Estimates for ideal, clean interfaces

I-42d ZnSnSb2(110) on F-43m BN(110) by ML-predicted r²SCAN+rVV10 → interfacial work of separation 0.3 J m⁻²
film of Cu(100) on NbP(101) by ML-predicted r²SCAN+rVV10 → interfacial work of separation 3.1 J m⁻²
Fm-3m Rh2P(111) on P63/mmc C(0001) by ML-predicted r²SCAN+rVV10 → interfacial work of separation 0.5 J m⁻²
P6222 NbSi2(10-11) on I41/a SrWO4(112) by ML-predicted r²SCAN+rVV10 (remark: this method failed a lab check: work of separation) → interfacial work of separation 1 J m⁻²
film of Cu(111) on YIr$_{2}$(110) by ML-predicted r²SCAN+rVV10 → interfacial work of separation 3.4 J m⁻²
film of Nb$_{5}$Si$_{3}$(110) on Ti$_{5}$Si$_{3}$(10-10) by ML-predicted r²SCAN+rVV10 → interfacial work of separation 4.4 J m⁻²
Pm-3m PdCu3(110) on Pm-3m TbMg(100) by ML-predicted r²SCAN+rVV10 → interfacial work of separation 3.4 J m⁻²
La(001) on CeO2(110) (fluorite structure) by ML-predicted r²SCAN+rVV10 (remark: this method failed a lab check: a work of adhesion's change between two substrates) → interfacial work of separation 2.3 J m⁻²
film of Ta$_{2}$B(001) on MgPd(100) by ML-predicted r²SCAN+rVV10 → interfacial work of separation 3.9 J m⁻²
film of Ca$_{4}$Bi$_{2}$O(001) on Si$_{2}$CN$_{4}$(100) by ML-predicted r²SCAN+rVV10 → interfacial work of separation 1 J m⁻²
film of Hf(0001) on NiSb(10-11) by ML-predicted r²SCAN+rVV10 → interfacial work of separation 3.5 J m⁻²
Mg(0001)/V$_{2}$C(110) interface by ML-predicted r²SCAN+rVV10 (remark: this method has passed no lab check, and failed one on pairs that react) → interfacial work of separation 2.4 J m⁻²
Pb(111) on C(111) (diamond structure) by ML-predicted r²SCAN+rVV10 (remark: this method failed its lab check) → interfacial work of separation 0.6 J m⁻²
P42/mnm SnO2(101) on P63mc InN(10-10) by ML-predicted r²SCAN+rVV10 → interfacial work of separation 1.5 J m⁻²
film of Pm(0001) on Ti$_{5}$Al$_{2}$C$_{3}$(0001) by ML-predicted r²SCAN+rVV10 → interfacial work of separation 2.9 J m⁻²
Fm-3m ThGe(100) on P42/mmc PtS(101) by ML-predicted r²SCAN+rVV10 (remark: this method failed a lab check: work of separation) → interfacial work of separation 2 J m⁻²